Surrogate-model predictions

film of monoclinic Te₂O₅ (101̄) on orthorhombic PtF₄ (010); ML-estimated r2SCAN+rVV10; work of separation 0.66 J/m²
film of tetragonal InBi (001) on cubic HoTl (110); ML-estimated r2SCAN+rVV10; work of separation 1.11 J/m²
P63/mmc Co(0001) on Fddd RuGa2(111); ML-estimated r2SCAN+rVV10 (remark: this method failed a lab check: work of separation); work of separation 2.79 J/m²
film of hexagonal Zr₅Ge₃ (101̄0) on TaN (101̄1) [P6̄m2]; ML-estimated r2SCAN+rVV10; work of separation 3.56 J/m²